Compound; Symmetry; Case; Functional; Remark; Result
tetragonal Mn3YBa2O8; I-42m, no. 121; -; ML-r²SCAN+U; without LO-TO splitting; highest Γ-point phonon frequency 595 cm-1
Ba2OTe (001) covered by Ir (111); -; -; ML-r²SCAN+rVV10; this method failed a lab check; ideal work of separation (W_sep) 1.2 J m-2
amorphous As94Ti6 oxynitride with 31% N; -; -; an ML model of a learned potential; -; density 4.0 g/cm^3
monoclinic Hf5N2; C2/c, no. 15; (001) face; ML-r²SCAN+rVV10; -; E_vac − E_F 3.6 eV